Approximate values from a learned model for materials that may not exist (not calculations)

Calculations on amorphous Si0.69K0.23P0.08O1.695 with ML-r2SCAN+rVV10 (remark: a learned potential made the glass) yield a formation energy of -2.83 eV/atom.

With ML-r2SCAN+rVV10 with HSE06 band edges, we obtain for 1L α-In2Se3 (tetrahedral In down) contacted by VN(100) (remark: this method failed a lab check) an electron barrier of 0.04 eV.

Calculations on BaCa14Cd3F36 (P2_1) (at T = 300 K) with ML-r2SCAN+U yield an isotopically pure lattice thermal conductivity of 1.77 W/(m K).

Calculations on 1L MoSSe (Se side down) contacted by Ni(100) with ML-r2SCAN+rVV10 yield a unrelaxed work of separation of 1.45 J/m².

With ML-r2SCAN with HSE06 band edges, we obtain for Nb3Os/c-BN(110) (remark: this method failed a lab check) an electron barrier of 2.93 eV.

Calculations on N-terminated TaN(0001) (tungsten carbide type) with a Pt(001) overlayer with ML-r2SCAN+rVV10 (remark: this method failed a lab check) yield a work of separation of 3.10 J/m².

Calculations on amorphous Al60Bi37Ta3 oxide with ML-r2SCAN with HSE06's shift (remark: a learned potential made the glass; this method failed a lab check) yield a predicted Tauc gap of 3.85 eV.

With ML-r2SCAN, we obtain for amorphous Si0.65Te0.35 (remark: a learned potential made the glass) a static dielectric constant of 13.2.